A fitted model's guesses for materials that may not exist (not first-principles results):

Q: What does ML-r²SCAN with HSE06's shift give for amorphous Zn93Ni7 oxynitride with 79% N (remark: a learned potential made the glass; this method failed a lab check)?
A: The estimated Tauc optical gap is 1.81 eV.